| Compound | Functional | Remark | Electron barrier height [eV] |
|---|---|---|---|
| monolayer PbI2 on NbSe2 | ML-r2SCAN+rVV10 with HSE06 band edges | this method failed a lab check | 1.51 |
| α-In2Se3 monolayer (tetrahedral In down) contacted by Co(0001) | ML-r2SCAN+rVV10 with HSE06 band edges | this method failed a lab check | 0.14 |
| InSe monolayer contacted by CoSi2(110) | ML-r2SCAN+rVV10 with HSE06 band edges | this method failed a lab check | 0.51 |
| TiS3 monolayer contacted by RhTe2 | ML-r2SCAN+rVV10 with HSE06 band edges | this method failed a lab check | 0.52 |
| α-In2Se3 monolayer (tetrahedral In down) contacted by TiTe2 | ML-r2SCAN+rVV10 with HSE06 band edges | this method failed a lab check | 1.00 |
| ZrSe2 monolayer contacted by ZrTe2 | ML-r2SCAN+rVV10 with HSE06 band edges | this method failed a lab check | 0.26 |
| WSSe monolayer (Se side down) contacted by NiSi2(110) | ML-r2SCAN+rVV10 with HSE06 band edges | this method failed a lab check | 1.45 |
| monolayer PtS2 on Mg(10-10) | ML-r2SCAN+rVV10 with HSE06 band edges | this method failed a lab check | 1.13 |